Neural-network predictions for known or invented materials (not simulated directly)

crystal & space group & system & theory & remark & result \\
\hline
trigonal AlFeF6 & P-31c & - & ML-r2SCAN+U & without LO-TO splitting & highest Γ-point phonon frequency 697 cm-1 \\
rhombohedral Sr4Y3S & R-3m & (01-18) surface plane & ML-r²SCAN & - & work function Φ 2.66 eV \\
triclinic Be3LiNaO4 & P-1 & (100) surface plane & ML-r²SCAN & - & E_surf 0.92 J/m² \\
LaScO3–Y0.5La0.5ScO3 heterointerface grown on KTa0.75Sb0.25O3(001) & - & - & an ML model of a dielectric-dependent hybrid with spin–orbit coupling & this method failed a lab check & conduction band discontinuity ΔEc (positive if higher in La0.5Y0.5ScO3) 0.08 eV \\
triclinic GaCo2BiO5 & P1 & - & ML-HSE & - & ε∞ 4.71 \\
Cu3Au & Pmmn & Au and Cu on each other's sites, charge: 0 & ML-r²SCAN & - & total energy change on exchanging the positions of two nearby atoms 0.17 eV \\
R-3c Cr2O3(0001) on F-43m SiGe(110) & - & - & ML-r2SCAN+rVV10 & this method failed a lab check & W_sep 1.19 J/m² \\
Ta(110) contact to single-layer WS2 & - & - & ML-r2SCAN+rVV10 with HSE06 band edges & this method failed a lab check & n-type barrier height 0.84 eV \\
HfB2/Si(111) Schottky contact, with As segregation & - & - & ML-r2SCAN with HSE06 band edges & this method failed a lab check & n-type barrier height 0.35 eV \\
a-HfO2/largely disordered Al3Hf interface, with 4.5 interfacial O atoms per nm² & - & - & ML-r²SCAN & a learned potential made the glass; this method failed a lab check & effective workfunction Φ_eff 3.54 eV \\
trigonal Zn2SrAs2 & P-3m1 & - & ML-rev-vdW-DF2 & - & E_f -0.71 eV per atom \\
trigonal AlNiLiBr6 & P312 & (10-11) surface plane & ML-r²SCAN & - & E_surf 0.16 J/m² \\
tetragonal Ti4Hf8Si3C6 & P4/mmm & (201) surface plane & ML-RPBE & - & energy of hydrogen adsorption with the revised Perdew–Burke–Ernzerhof (RPBE) functional -1.00 eV \\
monoclinic Te8MoP3Cl4 & P21/c & - & ML-r2SCAN+rVV10 & - & me* 1.27 mₑ \\
Fm-3m Al(111) on I41/a BaAu2O4(110) & - & - & ML-r2SCAN+rVV10 & this method failed a lab check & W_sep 4.86 J/m² \\
ZrB12/GaN(0001) Schottky contact & - & - & ML-r2SCAN with HSE06 band edges & this method failed a lab check & n-type barrier height 1.39 eV \\
Ni7Pt4 & P-1 & - & ML-r²SCAN & - & bulk modulus K 219 GPa \\
MoSi2(110) contact to single-layer GaS & - & - & ML-r2SCAN+rVV10 with HSE06 band edges & this method failed a lab check & n-type barrier height 0.54 eV \\
Y3Ru on amorphous HfO2 with 4.5 O/nm² between them & - & - & ML-r²SCAN & a learned potential made the glass & work per unit area to separate the interface without relaxation 3.67 J/m² \\
rhombohedral FeCo12O13 & R-3 & - & ML-r2SCAN+U & - & predicted bandgap energy 1.96 eV \\
orthorhombic Cu2S & Pnma & - & ML-HSE & - & ε∞ 9.7 \\
amorphous SiO2/HfO2 with an oxide layer of 75% Ta and 25% Al & - & - & ML-r²SCAN & a learned potential made the glass; this method failed a lab check; the HfO2 is largely crystalline & ΔVth -0.032 V \\
rhombohedral HoSc3O6 & R-3 & migration of the oxygen interstitial, ion charge: -2, path: the easiest & ML-HSE06 on a learned potential's paths & - & diffusion energy barrier 1.18 eV \\
orthorhombic MgLi2GeS4 & Pmn21 & (010) surface plane, from the bulk band edges & ML-HSE & - & ionization potential (IP) 6.75 eV \\